ML estimates:

According to ML-r²SCAN, the (100) surface of Mg2SiSn2Te8 (space group P212121) has a surface energy of 0.19 J/m2.
According to ML-r2SCAN+rVV10, hexagonal Mg(SH)Br (space group No. 186) has a hole mass of 1.90 m_e.
At the ML-r2SCAN+rVV10 level, glassy Si$_{0.74}$Mg$_{0.26}$O$_{0.316}$N$_{0.949}$ (remark: a learned potential made the glass) shows a Young's modulus of 192 GPa.
At the ML-r²SCAN level, LaPt5 on Cd2SeTe(110) shows an interface energy of 0.42 J/m².